| Crystal | Space group | System | Method | Surface energy per unit area [J m⁻²] |
|---|---|---|---|---|
| monoclinic zirconium tritelluride | P21/m, monoclinic | (001) surface plane | ML-rev-vdW-DF2 | 0.19 |